Approximate values from a learned model for real and hypothetical materials (not calculations):

According to ML-r²SCAN, monoclinic Gd5Ru2O12 (gadolinium ruthenium oxide) [C2/m] (temp. 300 K) has a 100 × κC/(κP + κC) of 3.4.

At the ML-r²SCAN level, Li2NbO2(PO4) [Pna21] (at 300 K) shows a 100 × κC/(κP + κC) of 27.9.

According to ML-r²SCAN, orthorhombic BaZn2MoN4 (barium zinc molybdenum nitride) [Pmn2_1] (temp. 300 K) has a 100 × κC/(κP + κC) of 5.2.

According to ML-r²SCAN, monoclinic ordered CdGeAs1.5Sb0.5 [C2] (temp. 300 K) has a 100 × κC/(κP + κC) of 1.6.

At the ML-r²SCAN level, triclinic copper phosphate [P-1] (temp. 300 K) shows a 100 × κC/(κP + κC) of 5.7.

At the ML-r²SCAN level, FeF3 [R-3c] (at 300 K) shows a 100 × κC/(κP + κC) of 6.5.

At the ML-r²SCAN+U level, orthorhombic bismuth cobaltite [Pnma] (temp. 300 K) shows a 100 × κC/(κP + κC) of 22.2.

According to ML-r²SCAN, hexagonal Gd3NiGaS7 (gadolinium nickel gallium sulfide) [P6_3] (temp. 300 K) has a 100 × κC/(κP + κC) of 11.4.

At the ML-r²SCAN level, orthorhombic FeYScSbO7 [Imma] (temp. 300 K) shows a 100 × κC/(κP + κC) of 22.9.

At the ML-r²SCAN level, monoclinic Cs2Na2SiO4 [P2_1/c] (temp. 300 K) shows a 100 × κC/(κP + κC) of 24.8.

According to ML-r²SCAN+U, orthorhombic MnFe3In3GaO12 [Cmcm] (temp. 300 K) has a 100 × κC/(κP + κC) of 7.8.

At the ML-r²SCAN+U level, Ca7Mg14Cd3Ir6O36 [P1] (at 300 K) shows a 100 × κC/(κP + κC) of 15.0.